{"formula": "Nb2O5 (110) (B-type pentoxide type)/Au (111) interface", "xc": "ML-r2SCAN+rVV10", "remark": "this method failed a lab check", "reversible work per unit area to separate the interface into two free surfaces [J m⁻²]": 0.68}